Machine-learning estimates, not calculations

* 4H-SiC, Ga on C's site next to a vacancy of Si: ML-predicted HSE06 (remark: shallow levels aren't counted) -1/-2 charge-state transition energy above the VBM 2.27 eV
* Si, complex of a fluorine interstitial and a vanadium interstitial: ML-estimated HSE06 E<sub>b</sub> (F<sub>i</sub><sup>1+</sup> + vanadium<sub>i</sub><sup>0</sup> → (F<sub>i</sub>–vanadium<sub>i</sub>)<sup>1+</sup>, positive if bound) 1.35 eV
* quartz (SiO2) (P3221), complex of silver substituting for silicon and a phosphorus atom occupying an oxygen site: ML-predicted HSE06 neutral-state association energy 6.66 eV
* zinc-blende GaAs (F-43m), complex of a carbon atom occupying an arsenic site and an indium atom occupying a gallium site: surrogate HSE06 charge-neutral pair binding energy 0.07 eV
* 2H-MoS2 (P63/mmc), Ta at a site normally held by Mo and Lu on the Mo sublattice on neighbouring sites: ML-HSE06 neutral binding energy -0.12 eV
* monoclinic HfO2, Cu on the Hf site next to interstitial N: ML-HSE06 (remark: shallow levels aren't counted) energy of the +1/0 transition above the valence band top 1.61 eV
* InGaZnO4 (P2/m), Ti on the Ga site beside Sc substituting for Ga, an ordered alloy: surrogate HSE06 reaction energy gain for Sc_Ga(0) + Ti_Ga(+1) → Sc_Ga–Ti_Ga(+1) 0.12 eV
* diamond (C), nearest-neighbour pair of the Zn-on-C substitution and one Zn atom in place of a host C atom: estimated HSE06 (remark: shallow levels aren't counted) -1/-2 thermodynamic level (from VBM) 3.91 eV
* hexagonal La2O3, substitutional Br on the O sublattice paired with Sr on the La site: ML-predicted HSE06 binding energy for E_F pinned at the conduction band's bottom 0.22 eV
* monoclinic Ga2O3, F at a site normally held by O in the first coordination shell of substitutional La on the Ga site: ML-estimated HSE06 neutral binding energy 0.25 eV
* α-Al2O3, Li on Al's site next to S on O's site: estimated HSE06 (remark: shallow levels aren't counted) +3/+2 ionization level above the VBM 1.22 eV
* hexagonal GaN, Sn on Ga's site next to Y on Ga's site: surrogate HSE06 binding energy (Fermi level at the conduction band's bottom) -0.03 eV